| Crystal | Method | Remark | Formation energy per atom (E$_{form}$) [eV/atom] |
|---|---|---|---|
| amorphous 36.2Al$_{2}$O$_{3}$·42.5SnO$_{2}$·14.2Nb$_{2}$O$_{5}$·7.1B$_{2}$O$_{3}$ | ML-r2SCAN+rVV10 | a learned potential made the glass | -2.64 |
| amorphous Co$_{59}$Ti$_{31}$Ta$_{10}$ | ML-r²SCAN | a learned potential made the glass | -0.09 |
| amorphous 58.7Ta$_{2}$O$_{5}$·33.3SiO$_{2}$·7.9MgO | ML-r2SCAN+rVV10 | a learned potential made the glass | -3.01 |
| amorphous Al76Si24 oxynitride with 50% N | ML-r2SCAN+rVV10 | a learned potential made the glass | -2.17 |
| amorphous Si$_{0.87}$Ga$_{0.13}$O$_{0.561}$N$_{0.916}$ | ML-r2SCAN+rVV10 | a learned potential made the glass | -1.62 |
| amorphous Zn61Sn29Ge10 oxide | ML-r2SCAN+rVV10 | a learned potential made the glass | -1.66 |
| amorphous C83B9Si8 at 2.367 g/cm³ | ML-r2SCAN+rVV10 | a learned potential made the glass | 0.54 |
| amorphous W72Hf28 | ML-r²SCAN | a learned potential made the glass | 0.30 |